ML estimates for possibly hypothetical materials (not simulated directly)

Cu2SiSeS2 (space group Imm2), S vacancy, in the growth that favours it most by ML-r2SCAN with HSE06 band edges (remark: further charges may be stable) => midgap formation energy 1.62 eV
Lu4SiGeO10 (space group P-1), Nb on Lu's site, in the growth that favours it most by ML-r2SCAN+rVV10 with HSE06 band edges (remark: further charges may be stable) => midgap formation energy 1.27 eV
AgAlS2 (silver aluminium sulfide) (space group I-42d), Mg_Al, in the growth limit that most favours this defect by ML-r2SCAN with HSE06 band edges (remark: further charges may be stable) => midgap formation energy 0.13 eV
ZnP2 (zinc diphosphide) (space group P4_32_12), Ge_P, in the growth limit that most favours this defect by ML-r2SCAN with HSE06 band edges (remark: further charges may be stable) => midgap formation energy 0.95 eV
La3SnO6 (space group R-3), interstitial Ni by an ML model of the study of a defect (r2SCAN, against HSE06's band edges) (remark: further charges may be stable) => mid-gap defect formation energy in the most favourable chemical-potential limit 1.50 eV
NaLa2AlS5 (space group Cmc2_1), H_i by an ML model of the study of a defect (r2SCAN+rVV10, against HSE06's band edges) (remark: further charges may be stable) => mid-gap defect formation energy in the most favourable chemical-potential limit 0.99 eV
CsHoCdTe3 (space group Cmcm), K_Cs, in the growth limit that most favours this defect by ML-r2SCAN+rVV10 with HSE06 band edges (remark: further charges may be stable) => midgap formation energy 0.11 eV
Rb2SbSe2 (space group Immm), Se vacancy by an ML model of the study of a defect (r2SCAN+rVV10, against HSE06's band edges) (remark: further charges may be stable) => mid-gap defect formation energy in the most favourable chemical-potential limit 0.99 eV
AlAs3O9 (space group C2/c), Mg_Al, in the growth limit that most favours this defect by ML-r2SCAN with HSE06 band edges (remark: further charges may be stable) => midgap formation energy 0.89 eV
ordered Cd0.5Zn0.5Te (space group I-42d), Al_Zn, in the growth limit that most favours this defect by ML-r2SCAN+rVV10 with HSE06 band edges (remark: further charges may be stable) => midgap formation energy 0.02 eV
ordered Mg0.75Zn0.25O (space group P-43m), Cl_i, in the growth limit that most favours this defect by ML-r2SCAN with HSE06 band edges (remark: further charges may be stable) => midgap formation energy 4.43 eV
Mg2AuInS4 (space group I-42m), V_Mg, in the growth limit that most favours this defect by ML-r2SCAN+rVV10 with HSE06 band edges (remark: further charges may be stable) => midgap formation energy 1.51 eV
AgGa2O3(OH) (space group Pmn21), Th on Ga's site by an ML model of the study of a defect (r2SCAN+rVV10, against HSE06's band edges) (remark: further charges may be stable) => mid-gap defect formation energy in the most favourable chemical-potential limit 2.67 eV
SiC (silicon carbide) (space group F-43m), H_i by an ML model of the study of a defect (r2SCAN, against HSE06's band edges) (remark: further charges may be stable) => mid-gap defect formation energy in the most favourable chemical-potential limit 2.38 eV
paralstonite barium calcium carbonate, K_Ba, in the growth limit that most favours this defect by ML-r2SCAN with HSE06 band edges (remark: further charges may be stable) => midgap formation energy -0.79 eV
CaPbF6 (calcium hexafluoroplumbate) (space group Fm-3m), Zr_Ca by an ML model of the study of a defect (r2SCAN, against HSE06's band edges) (remark: further charges may be stable) => mid-gap defect formation energy in the most favourable chemical-potential limit 0.23 eV
Ba3Sr4(BO3)3F5 (space group P6_3mc), La_Ba, in the growth limit that most favours this defect by ML-r2SCAN with HSE06 band edges (remark: further charges may be stable) => midgap formation energy -0.64 eV
BiTaO4 (bismuth tantalate) (space group Pnna), H_i, in the growth limit that most favours this defect by ML-r2SCAN with HSE06 band edges (remark: further charges may be stable) => midgap formation energy 0.18 eV
Li4MgPdO4 (space group Ibca), O_i, in the growth limit that most favours this defect by ML-r2SCAN with HSE06 band edges (remark: further charges may be stable) => midgap formation energy 1.80 eV
CuBe31O32 (space group Fmm2), H_i by an ML model of the study of a defect (r2SCAN, against HSE06's band edges) (remark: further charges may be stable) => mid-gap defect formation energy in the most favourable chemical-potential limit 1.30 eV
K2Zn(H2P2O7)2·2H2O (space group P-1), Cu_Zn, in the growth limit that most favours this defect by ML-r2SCAN with HSE06 band edges (remark: further charges may be stable) => midgap formation energy 0.18 eV
CsMg2P14Au7 (space group P-31m), Si_P, in the growth limit that most favours this defect by ML-r2SCAN with HSE06 band edges (remark: further charges may be stable) => midgap formation energy 0.66 eV
Sr3Al2Ge3O12 (space group Ia-3d), interstitial Cl by an ML model of the study of a defect (r2SCAN, against HSE06's band edges) (remark: further charges may be stable) => mid-gap defect formation energy in the most favourable chemical-potential limit 5.62 eV
Na6NpO6 (space group R-3), V_O by an ML model of the study of a defect (r2SCAN, against HSE06's band edges) (remark: further charges may be stable) => mid-gap defect formation energy in the most favourable chemical-potential limit 0.84 eV